Neural-network predictions for real and hypothetical materials (not simulated directly)

[ML-DFT-r2SCAN] trigonal Ba₃Zr₃O₆(BO₃)₂ (No. 157): E_f = -3.36 eV/atom